Estimates, from a fitted model

# ML-estimated bandgap [eV]; ML-estimated incompressibility [GPa]; ML-estimated formation enthalpy [eV/atom]
K2Hg2.8Cd0.2Sn2S8 is 2.45 23 -0.66
Si0.94Sn0.06 is 0.93 90 -0.02
K0.95Rb0.05LaSe2 is 3.17 34 -2.03
Ba2CdN2 is 1.17 49 -0.49
NaMn2SiF11 is 3.10 35 -3.03
Zn0.8Mn0.2Ga2Se4 is 2.41 47 -0.80
La5.6Sm2.4Bi2S15 is 1.42 70 -1.96
Zr0.56Ti0.44S3 is 1.42 47 -1.46
CsPCaS4 is 3.82 21 -1.37
Cd0.98Bi0.02Te is 1.46 41 -0.49
Sm(AlS2)3 is 2.73 57 -1.62
K0.8In0.8Sn0.2Se2 is 2.15 19 -0.95
Sb2Co0.01Fe0.99O6 is 1.34 180 -1.63
Na2SiTe3 is 1.68 20 -0.67
SnZn2GeAs4 is 0.86 67 -0.23
Cu2CdGe0.15Sn0.85Se4 is 0.97 60 -0.43
CrGeAsSe is 0.46 63 -0.34
CsPbI1.45Br1.55 is 2.12 14 -1.25
MgErCuS3 is 2.54 69 -1.62
Ca3P2 is 1.65 48 -1.28
KYSiS4 is 3.63 28 -1.66
Ca2.82Sr0.18PCl3 is 3.19 39 -2.28
Cu3MoTe3S is 0.96 37 -0.29
Mn0.01Fe0.99S is 0.87 66 -0.51